Surrogate-model predictions

- P6222 TaGe2(10-11) on P21/c ZnAs2(100): ML-predicted r²SCAN+rVV10 (remark: this method failed a lab check: work of separation) interface separation energy 1.28 J/m^2
- VTc (111) (Pm-3m) covered by TaB2 (10-11) (P6/mmm): ML-predicted r²SCAN+rVV10 interface separation energy 3.94 J/m^2
- Fd-3m ScNi2(111) on Fm-3m CdF2(111): ML-predicted r²SCAN+rVV10 (remark: this method failed a lab check: work of separation) interface separation energy 2.97 J/m^2
- Al (001) bonded to wolframite-type MgWO4 (010): ML-predicted r²SCAN+rVV10 (remark: this method failed a lab check: a work of adhesion's change between two substrates) work of interfacial separation per unit area 0.7 J/m^2
- ThN (111) (Fm-3m) covered by Pt3Ge2 (001) (Pnma): ML-predicted r²SCAN+rVV10 interface separation energy 3.36 J/m^2
- TiO2 (112) (I41/amd) covered by CoGa (110) (Pm-3m): ML-predicted r²SCAN+rVV10 (remark: this method failed a lab check: work of separation) interface separation energy 0.65 J/m^2
- V (110) (Im-3m) covered by TiAl3 (001) (I4/mmm): ML-predicted r²SCAN+rVV10 interface separation energy 4.04 J/m^2
- BaMoO3 (111) (Pm-3m) covered by ThRh3 (100) (Pm-3m): ML-predicted r²SCAN+rVV10 interface separation energy 4.07 J/m^2
- Ir (001) bonded to fluorite-type CaF2 (110): ML-predicted r²SCAN+rVV10 (remark: this method failed a lab check: a work of adhesion's change between two substrates) work of interfacial separation per unit area 0.65 J/m^2
- Pt (110) (Fm-3m) covered by Co2MnGa (111) (Fm-3m): ML-predicted r²SCAN+rVV10 interface separation energy 5.3 J/m^2
- ZrB12 (111) (Fm-3m) covered by Fe (100) (Im-3m): ML-predicted r²SCAN+rVV10 interface separation energy 5.24 J/m^2
- Ir (111) bonded to C-terminated tungsten carbide-type WC (0001): ML-predicted r²SCAN+rVV10 (remark: this method has passed no lab check, and failed one on pairs that react) work of interfacial separation per unit area 5.6 J/m^2
- NdTe (100) (Fm-3m) covered by Cr3C2 (100) (Pnma): ML-predicted r²SCAN+rVV10 interface separation energy 2.29 J/m^2
- P63/mmc Ho(10-10) on Cmcm VB(010): ML-predicted r²SCAN+rVV10 interface separation energy 3.9 J/m^2
- Ga (010) bonded to orthorhombic perovskite-type CaSnO3 (001): ML-predicted r²SCAN+rVV10 (remark: this method failed a lab check: a work of adhesion's change between two substrates) work of interfacial separation per unit area 1.52 J/m^2
- MgSb2O6 (100) (P42/mnm) covered by BaS (100) (Fm-3m): ML-predicted r²SCAN+rVV10 interface separation energy 0.94 J/m^2
- Sn (100) (I41/amd) covered by YSi2 (10-11) (P6/mmm): ML-predicted r²SCAN+rVV10 interface separation energy 1.18 J/m^2
- Y3TaO7 (110) (C2221) covered by CoSi2 (111) (Fm-3m): ML-predicted r²SCAN+rVV10 (remark: this method failed a lab check: work of separation) interface separation energy 2.14 J/m^2
- KO (110) (Cmce) covered by NbC (100) (Fm-3m): ML-predicted r²SCAN+rVV10 (remark: this method failed a lab check: work of separation) interface separation energy 0.77 J/m^2
- WC (10-10) (P-6m2) covered by PaIr3 (100) (Pm-3m): ML-predicted r²SCAN+rVV10 interface separation energy 5.72 J/m^2
- Pnma NiSi(011) on P63/mmc CuS(0001): ML-predicted r²SCAN+rVV10 interface separation energy 1.81 J/m^2
- GeO2 (101) (P42/mnm) covered by TiO2 (101) (P42/mnm): ML-predicted r²SCAN+rVV10 interface separation energy 3.41 J/m^2
- Fm-3m ZrC(100) on Pnma HfSi(210): ML-predicted r²SCAN+rVV10 interface separation energy 2.12 J/m^2
- Ti (10-11) (P63/mmc) covered by Re (10-10) (P63/mmc): ML-predicted r²SCAN+rVV10 interface separation energy 5.38 J/m^2
- P63/mmc WB2(0001) on Pm-3m YAg(111): ML-predicted r²SCAN+rVV10 interface separation energy 3.17 J/m^2
- P63/mmc Cr2AlC(0001) on F-43m ZnTe(111)A: ML-predicted r²SCAN+rVV10 (remark: this method failed a lab check: work of separation) interface separation energy 2.07 J/m^2
- ScSi (010) (Cmcm) covered by MoO2 (010) (P21/c): ML-predicted r²SCAN+rVV10 interface separation energy 2.3 J/m^2
- Fm-3m NdSe(100) on P-3m1 Ba5Nb4O15(0001): ML-predicted r²SCAN+rVV10 (remark: this method failed a lab check: work of separation) interface separation energy 0.98 J/m^2
- Pnma SrNbO3(010) on F-43m ZnSe(100): ML-predicted r²SCAN+rVV10 (remark: this method failed a lab check: work of separation) interface separation energy 1.41 J/m^2
- YPt2 (111) (Fd-3m) covered by Yb (110) (Fm-3m): ML-predicted r²SCAN+rVV10 interface separation energy 2.72 J/m^2
- Ca2SnO4 (010) (Pbam) covered by LaB6 (111) (Pm-3m): ML-predicted r²SCAN+rVV10 (remark: this method failed a lab check: work of separation) interface separation energy 1.97 J/m^2
- W (110) (Pm-3n) covered by La (100) (Fm-3m): ML-predicted r²SCAN+rVV10 interface separation energy 3.29 J/m^2